Compound, Space group, Method, Highest spin moment in any atom-centred sphere [Bohr magnetons]
B2Ca2Fe4O15S6V6, C2/c, ML-r2SCAN+U, 3.39
BiFe7Hf2N4, Pmn21, ML-r²SCAN, 2.66
YVGaAgO6, P-1, ML-r2SCAN+U, 0.82
Y3Mg2VS8, R-3m, ML-r²SCAN, 1.81